Machine-learning estimates, not calculations

monoclinic ZrO2, one As atom in place of a host O atom with the Co_i defect as its nearest neighbour by ML-HSE06 -> fixed-charge binding energy for As_O(+1) + Co_i(+2) → As_O–Co_i(+3) 0.36 eV
monoclinic HfO2 in P21/c, P on Hf's site next to Ti on Hf's site by estimated HSE06 -> reaction energy gain for P_Hf(-1) + Ti_Hf(-1) → P_Hf–Ti_Hf(-2) 0.1 eV
germanium, C_i defect and the F interstitial on neighbouring sites by ML-HSE06 -> association energy for C_i(+1) + F_i(-1) → C_i–F_i(0) 1.26 eV
diamond cubic Si in Fd-3m, 1NN complex of a vacant Si site with the Fe interstitial by estimated HSE06 -> E_B (neutral) 2.13 eV
bixbyite In2O3 in Ia-3, Zn-on-In substitution adjacent to substitutional P on the O site by ML-estimated HSE06 (remark: shallow levels aren't counted) -> thermodynamic +4/+2 level above the valence band 1.79 eV
quartz (SiO2) in P3221, complex of carbon at an oxygen site and a Li_i interstitial by ML-estimated HSE06 -> binding energy with pair and constituents neutral 4.11 eV
α-Al2O3 in R-3c, Ba substituting for Al paired with a Ga atom occupying an Al site by ML-estimated HSE06 -> binding energy of the neutral pair 0.22 eV
4H-SiC in P63mc, nearest-neighbour pair of Cl occupying one C site and one Cl atom in place of a host C atom by ML-estimated HSE06 (remark: shallow levels aren't counted) -> CBM-referenced depth of ε(+4/+3) 1.78 eV